Predictions of a model fitted to DFT for known or invented materials:

With ML-DFT-HSE06, we obtain for Rb4Ba4ZrNb2WO15(O2) [P1] an estimated energy band gap of 4.72 eV.
With ML-r2SCAN+rVV10, we obtain for C₁₆H₁₆N₂ [P2₁/c] an estimated energy band gap of 2.88 eV.
Calculations on lutetium platinum silicide (LuPt₂Si₂) [P4/nmm] with ML-DFT-r2SCAN yield an estimated energy band gap of 0.00 eV.
With ML-DFT-HSE06, we obtain for thallium gallium fluoride (Tl₃GaF₆) [Fm3̄m] an estimated energy band gap of 4.54 eV.